Q: What does an ML model of a dielectric-dependent hybrid+SOC give for the interface of PbHf$_{0.75}$Sn$_{0.25}$O$_{3}$ with KTaO$_{3}$, (001) orientation, at the in-plane lattice constant of KTaO$_{3}$ (remark: this method failed a lab check)?
A: The valence band lineup (PbHf$_{0.75}$Sn$_{0.25}$O$_{3}$ measured from KTaO$_{3}$) is 0.83 eV.